Approximate values: calculated results with some random noise added.

What does approximate DFT (r2SCAN) give for the dopant–vacancy binding energy (positive for a bound pair) of diffusion of Nb-site Pt via Nb vacancies in niobium (Im-3m, cubic, bcc)? 0.28 eV.
In the approximate DFT (r2SCAN) description of a (10-13) grain boundary in Ru with O in hole 1 and C in hole 2 and O in hole 3, the segregation energy per point defect is about -1.0 eV.
The approximate DFT (r2SCAN) prediction for the solute energy measured from the principal interface site (substitutional for Ga, third GaN atomic plane) of interfacial Ge occupying Al or Ga lattice sites in the Al0.25Ga0.75N/GaN(0001) heterostructure (2.85×10¹⁴ per cm²) is 0.0 eV.
[approximate r2SCAN with HSE06 band edges] The Schottky barrier Φn for the Ga2AsP(001)/TiGe2 interface (remark: this method failed a lab check: a barrier's change between two contacts on one III–V crystal; this method failed a lab check: a barrier's change between two nitrides or other such compounds on Si or Ge) is 1.11 eV.
Approximate DFT (r2SCAN) | an Al–N defect pair (Al_Ti–N_O) in anatase (titanium dioxide) | minimum energy found with respect to the nearest pair for charge -2 and defect–defect distance 4.27 Å | -0.43 eV
The approximate hybrid DFT (HSE06) result for the binding energy Eb (neutral defects, positive = bound) of In on Cd's site next to interstitial H in zinc-blende CdTe (F-43m) is about 1.53 eV.
Property: [0 1 0] migration barrier; system: interstitial W (W_i) diffusion in alumina (C2/m, monoclinic, θ-phase, q=+2, unpaired electrons: 2); approximate hybrid DFT (HSE06) value: 1.53 eV.
For a solid solution of ruthenium in tantalum at a temperature of 700 K, approximate DFT (r2SCAN) gives the ΔE_seg (deepest site) as about -0.08 eV.
